Q: What does ML-r2SCAN+rVV10 give for HfSi(001) on a RhSi(111) substrate (remark: this method failed a lab check)?
A: The work of separation is 3.60 J/m².

Q: What does ML-r2SCAN+rVV10 give for InSb(110) on a K$_2$S(110) substrate (remark: this method failed a lab check)?
A: The work of separation is 0.54 J/m².

Q: What does ML-r2SCAN+rVV10 give for LaZn$_5$(10-10) on a Mo$_2$N(100) substrate (remark: this method failed a lab check)?
A: The work of separation is 2.81 J/m².

Q: What does ML-r2SCAN+rVV10 give for Pd$_3$S(110) on a WN(0001) substrate (remark: this method failed a lab check)?
A: The work of separation is 4.38 J/m².

Task: estimate the ML-r2SCAN+rVV10 result for Cu(100) on a CuGaS$_2$(110) substrate (remark: this method failed a lab check).
Answer: work of separation 1.48 J/m²

Task: estimate the ML-r2SCAN+rVV10 result for CdCN$_2$(11-20) on a CuS$_2$(100) substrate (remark: this method failed a lab check).
Answer: work of separation 0.51 J/m²

Q: What does ML-r2SCAN+rVV10 give for Ni$_2$Si(001) on a TiSe(10-10) substrate (remark: this method failed a lab check)?
A: The work of separation is 2.08 J/m².

Q: What does ML-r2SCAN+rVV10 give for P-62m TaN(10-11) on P42/mnm TiO2(110) (remark: this method failed a lab check)?
A: The work of separation is 1.80 J/m².

Q: What does ML-r2SCAN+rVV10 give for NiSb$_2$(101) on a Hf$_2$Si(211) substrate (remark: this method failed a lab check)?
A: The work of separation is 2.47 J/m².

Task: estimate the ML-r2SCAN+rVV10 result for P2/c MgWO4(010) on P-3m1 MgBr2(0001) (remark: this method failed a lab check).
Answer: work of separation 0.25 J/m²

Task: estimate the ML-r2SCAN+rVV10 result for I4/mmm Sr4P2O(001) on Ibam SiSe2(100) (remark: this method failed a lab check).
Answer: work of separation 0.34 J/m²

Q: What does ML-r2SCAN+rVV10 give for P-4m2 InGaAs2(112) [zincblende (110)] on Pbam PbZrO3(001), fit 2 (remark: this method failed a lab check)?
A: The work of separation is 0.76 J/m².